Approximate values: calculated results with some random noise added.

In the case of the Y<sub>Zr</sub>–La<sub>Zr</sub> center in m-ZrO<sub>2</sub>, the transition level above valence band (0/-2) from approximate DFT-HSE06 is about 1.40 eV.
If approximate DFT-r2SCAN is used for a F<sub>O</sub> center in theta-Al<sub>2</sub>O<sub>3</sub>, the resulting transition level above valence band (+1/-1) is 5.57 eV.
We report the approximate DFT-HSE06 transition level above valence band (0/-1) for the Ta<sub>Hf</sub>–In<sub>Hf</sub> center in baddeleyite-type HfO<sub>2</sub> as 4.71 eV.
Property: transition level above valence band (-1/-2); system: a v<sub>W</sub> center in 2H-WS<sub>2</sub> (P6<sub>3</sub>/mmc); approximate DFT-r2SCAN value: 0.88 eV.
In approximate DFT-HSE06, the transition level above valence band (+3/+2) associated with the v<sub>O</sub>–N<sub>O</sub> center in corundum (Al<sub>2</sub>O<sub>3</sub>) is 1.12 eV.
The approximate DFT-r2SCAN transition level above valence band (+1/0) for a vacancy of C next to interstitial H in C (Fd-3m) is 0.72 eV.
For C on O's site next to Ca on Hf's site in monoclinic HfO2 (P21/c), the transition level above valence band (-1/-3) expected from approximate DFT-HSE06 is about 3.3 eV.
Here the transition level above valence band (+3/0) for C on O's site next to Si on In's site in bixbyite In2O3 (Ia-3) (remark: C_O–Si_In(+3) has rearranged away from the named sites; at or just beyond a band edge in HSE06) is given by approximate DFT-r2SCAN as 2.2 eV.
Modelling F on O's site next to Y on Zr's site in ZrSiO4 (I41/amd) (remark: the host may rearrange around F_O–Y_Zr(-2)) with approximate DFT-r2SCAN, one finds that the transition level above valence band (0/-2) is 5.2 eV.
